Estimates for ideal, clean interfaces

surrogate r2SCAN+rVV10 gives hexagonal Tc(101̄0)/cubic MgPd(100) an interface separation energy of 3.5 J/m².
surrogate r2SCAN+rVV10 gives the M′-fergusonite-structured YTaO₄(1̄11)/Ca(111) interface (remark: this method failed a lab check: a work of adhesion's change between two substrates) a work of interfacial separation per unit area of 1.1 J/m².
surrogate r2SCAN+rVV10 gives cubic YSe(100)/β-K₂SO₄(001) (remark: this method failed a lab check: work of separation) an interface separation energy of 0.4 J/m².
surrogate r2SCAN+rVV10 predicts that tetragonal YSi₂(001)/hexagonal NiSb(101̄1) has an interface separation energy of 2.8 J/m².
surrogate r2SCAN+rVV10 predicts that cubic LuMg(111)/cubic TiIr₃(111) has an interface separation energy of 4 J/m².
surrogate r2SCAN+rVV10 gives cubic TiIr₃(100)/tetragonal CaHCl(001) (remark: this method failed a lab check: work of separation) an interface separation energy of 0.9 J/m².
surrogate r2SCAN+rVV10 predicts that orthorhombic Sr₂SnS₄(100)/orthorhombic Ag₂O₃(010) has an interface separation energy of 1.4 J/m².
surrogate r2SCAN+rVV10 predicts that hcp Os(0001)/cubic InSb(110) (remark: this method failed a lab check: work of separation) has an interface separation energy of 2 J/m².
surrogate r2SCAN+rVV10 gives fcc Cu(100)/tetragonal Y₂BiO₂(001) an interface separation energy of 2.6 J/m².
surrogate r2SCAN+rVV10 gives cubic LuPd(110)/hexagonal Zr(101̄1) an interface separation energy of 2.8 J/m².
surrogate r2SCAN+rVV10 predicts that hexagonal Nb₂AlC(101̄0)/bcc Nb(100) has an interface separation energy of 3.2 J/m².
surrogate r2SCAN+rVV10 gives body-centered tetragonal In(110)/CsCl-type TmTl(100) an interface separation energy of 2.1 J/m².